Machine-learning estimates, not calculations

compound  method  remark  interface separation energy [J m-2]
film of Co2B(101) [I4/mcm] on SrS2(100) [I4/mcm]  ML-predicted r2SCAN+rVV10  this method failed a lab check: work of separation  1.84
Im-3m Na(111) on R-3m RbDyO2(0001)  ML-predicted r2SCAN+rVV10  this method failed a lab check: work of separation  0.5
film of CoSn2(101) [I4/mcm] on Zn(10-10) [P63/mmc]  ML-predicted r2SCAN+rVV10  -  1.3
P213 CoSi(100) on Pm-3m ThRh3(100)  ML-predicted r2SCAN+rVV10  -  4.57
film of MgO(100) [Fm-3m] on InSe(0001) [P-6m2]  ML-predicted r2SCAN+rVV10  -  0.3
film of Nb4AlC3(0001) [P63/mmc] on ZrN(100) [Fm-3m]  ML-predicted r2SCAN+rVV10  -  2.43
film of NdOCl(001) [P4/nmm] on CdS(110) [F-43m]  ML-predicted r2SCAN+rVV10  -  0.4
film of CaZrO3(100) [Pnma] on NdRhO3(100) [Pnma]  ML-predicted r2SCAN+rVV10  -  3.16